CuTiMoO$_{6}$ (C2/m, monoclinic), (20$\bar{1}$) facet by ML-r2SCAN+U+rVV10 -> surface energy 0.69 J/m²
CuGaTi2O6 (C2/m), (10-1) surface by ML-r2SCAN -> surface energy 0.68 J/m²
La$_{2}$Al$_{4}$Zn$_{5}$Co$_{6}$Ge$_{5}$ (I4/mmm, tetragonal), (103) facet by ML-r2SCAN -> surface energy 1.38 J/m²
Zr$_{2}$Ag$_{3}$Ga (R$\bar{3}$m, rhombohedral), (10$\bar{1}$4) facet by ML-r2SCAN -> surface energy 1.47 J/m²
CuScSnS$_{4}$ (Imma, orthorhombic), (001) facet by ML-r2SCAN -> surface energy 0.48 J/m²
SrPt$_{2}$Si (Pmmn, orthorhombic), (001) facet by ML-r2SCAN -> surface energy 0.79 J/m²
TcVB$_{2}$ (Pnma, orthorhombic), (101) facet by ML-r2SCAN -> surface energy 3.08 J/m²
Ti4MnInGaMg (Pmmm), (010) surface by ML-r2SCAN -> surface energy 1.53 J/m²
CeNiAl (P$\bar{6}$2m, hexagonal), (10$\bar{1}$1) facet by ML-r2SCAN -> surface energy 1.38 J/m²
Sc$_{6}$C$_{3}$N (R3, rhombohedral), (11$\bar{2}$6) facet by ML-r2SCAN+rVV10 -> surface energy 1.81 J/m²
BaW$_{3}$Te$_{3}$ (P6$_{3}$/m, hexagonal), (11$\bar{2}$0) facet by ML-r2SCAN+rVV10 -> surface energy 0.50 J/m²
SrSi2O2 (P-3m1), (0001) surface by ML-LDA -> surface energy 0.86 J/m²